ML estimates (not simulated directly).

At the ML-DFT-r2SCAN level, CaGeLa2O6 in #12 shows a total (electronic + ionic) dielectric constant of 23.7.
At the ML-DFT-r2SCAN level, ordered TbSe0.5S0.5 in #166 (remark: without LO-TO splitting) shows an ω_max(Γ) of 272 cm⁻¹.
According to ML-r²SCAN+rVV10, SrGa2GeS5 in C2/c (temperature: 300) has an isotopically pure average lattice thermal conductivity at room temperature (r2SCAN, BTE) of 1.25 W m-1 K-1.
At the ML-r²SCAN with HSE06's shift level, (B2O3)0.339(Ta2O5)0.236(CaO)0.425 glass (remark: a learned potential made the glass; this method failed a lab check) shows a predicted Tauc bandgap E_g of 5.21 eV.
According to ML-r²SCAN+rVV10, AlKSn5 in #152 has a bulk modulus B of 38.9 GPa.
At the ML-DFT-r2SCAN level, Cu2Zr8O21 in C2/m shows a total (electronic + ionic) dielectric constant of 25.9.
At the ML-r²SCAN+rVV10 with HSE06 band edges level, Fm-3m MgSe(100) on Fm-3m PbS(110) shows a valence-band offset (MgSe minus PbS) of -0.63 eV.
At the ML-r²SCAN and r²SCAN+rVV10 level, ordered Mg2SnTe2.4Se0.6 in #15 shows a total (electronic + ionic) dielectric constant of 47.3.
At the ML-DFT-r2SCAN level, As7GaS48Sb24 in #8 shows a ΔE_f of -0.26 eV atom⁻¹.
According to ML-r²SCAN with HSE06's shift, (TiO2)0.6(SiO2)0.4 glass (remark: a learned potential made the glass; this method failed a lab check) has a predicted Tauc bandgap E_g of 4.37 eV.
At the ML-r²SCAN+U and HSE06 level, Al2B2O7Ru in #143 shows a total (electronic + ionic) dielectric constant of 5.96.
At the ML model of the study of adsorption in HSE06+D4 (starting from r²SCAN's structures) level, a (10-1)-oriented surface of O5SiSnSr in #11 shows a hydrogen adsorption energy E_ads at the HSE06-D4 level of -0.48 eV.
According to ML-r²SCAN+rVV10, monolayer MoTe2 on a Fe(100) electrode has an unrelaxed interfacial cleavage energy of 1.21 J m⁻².
At the ML-DFT-r2SCAN level, CaTa2Te6V in #164 shows an unscreened plasma frequency of 1.53 eV.
At the ML-DFT-HSE06 level, Na2O4S2Sc2Te in #176 shows a ΔE_f of -2.11 eV atom⁻¹.
According to ML-DFT-r2SCAN, La3Ni2Si7 in Cmmm has a ΔE_f of -0.65 eV atom⁻¹.
According to ML-PBEsol+U, Mn2O5Zn3 in #36 has a total (electronic + ionic) dielectric constant of 9.8.
At the ML-DFT-r2SCAN level, the Si–Pt antisite pair in Pt3Si2 in #63 (charge: 0) shows a formation energy of a close antisite pair of 2.12 eV.
At the ML-DFT-r2SCAN level, a crystalline Ta3Al/a-ZrO2 stack (remark: a learned potential made the glass; this method failed a lab check) shows a gate electrode EWF of 3.70 eV.
At the ML-DFT-r2SCAN level, a single selenium impurity atom in Zr in #191 shows a solution energy relative to the elemental solute of -1.29 eV.
According to ML-DFT-r2SCAN, triclinic CaO5Si2 (absolute temperature 300 K) has a lattice thermal conductivity without isotope scattering of 7.9 W m-1 K-1.
According to ML-r²SCAN+U and HSE06, Ge7Si in P-43m has a total (electronic + ionic) dielectric constant of 14.4.
According to ML-DFT-r2SCAN, (Al2O3)0.682(Li2O)0.187(TiO2)0.131 glass (remark: a learned potential made the glass) has a total dielectric constant (electronic + ionic) of 9.0.
According to ML-DFT-r2SCAN, a Be3Hf/a-Al2O3 stack (remark: a learned potential made the glass) has a work of separation with slabs frozen at the interface geometry of 3.06 J m⁻².
According to ML-r²SCAN with HSE06's shift, B0.57Ti0.43O1.334N0.254 glass (remark: a learned potential made the glass; this method failed a lab check) has a predicted Tauc bandgap E_g of 3.73 eV.
At the ML-DFT-r2SCAN level, B12O19Sr in #186 shows a total (electronic + ionic) dielectric constant of 5.98.
At the ML-r²SCAN+U level, Fe5LiNa2O10Ti2 in #1 shows a shear modulus of elasticity of 62 GPa.
According to ML-DFT-r2SCAN, a-SiO2/a-HfO2 (oxide layer: 75% La + 25% Na) (remark: a learned potential made the glass; this method failed a lab check; the HfO2 is largely crystalline) has a threshold voltage shift of -0.969 V.
At the ML-DFT-HSE06 level, a Cd_{Ag} center in AgAlCd2Se4 in #121 (remark: further charges may be stable) shows a (0/+1) charge transition level above the VBM of 1.86 eV.
According to ML-DFT-r2SCAN, (TeO2)0.61(TiO2)0.23(PbO)0.16 glass (remark: a learned potential made the glass) has a total dielectric constant (electronic + ionic) of 24.2.
According to ML-DD-RSH-CAM, Li on Ga's site in AgGaTeSe in Cc (remark: further charges may be stable) has a (-1/0) charge transition level above the VBM of 0.11 eV.
According to ML-DFT-r2SCAN, Ca0.56Si0.44O0.766N0.45 glass (remark: a learned potential made the glass) has a total dielectric constant (electronic + ionic) of 11.8.